Properties predicted by machine learning for possibly hypothetical materials:

compound	functional	remark	separation work [J m-2]
cubic SrSe(100) on top of cubic RbCl(100)	ML-r²SCAN+rVV10	this method failed a lab check	0.4
tetragonal Pb2ZrTiO6(110) [perovskite (100)] on top of ε-Cu15Si4(100)	ML-r²SCAN+rVV10	this method failed a lab check	1.5